Calculated results with some random noise added

hexagonal lanthanum oxide (P3̄m1), interstitial vanadium diffusion, +2 charge state, unpaired electrons: 3 by approximate r²SCAN (remark: The lowest form's or the saddle's largest moves, in the smaller cell and then in HSE06, add up to over 0.8 Å, so HSE06's value is less sure) => 2D migration barrier in the (0 0 1) plane 2.22 eV
4H-SiC (P63mc), N on the C sublattice immediately neighbouring the Si monovacancy by approximate HSE06 (remark: N_C–v_Si can rearrange into a lower defect; v_Si can rearrange into a lower defect) => binding energy of the 0 complex 2.21 eV
HfO2, Na(i) with charge +1, monoclinic by approximate r2SCAN => energy barrier for diffusion (excluding formation) (within the (-1 0 2) plane) 1.89 eV
β-Ga2O3, substitutional Zn on the Ga sublattice beside substitutional Si on the Ga sublattice by approximate HSE06 => E_B (neutral) 4.31 eV